ML-r²SCAN+rVV10 predicts that a film of CuAu(101) on ZrO2(110) (polar orthorhombic hafnia structure) (remark: this method failed a lab check) has a separation work of 1.18 J/m².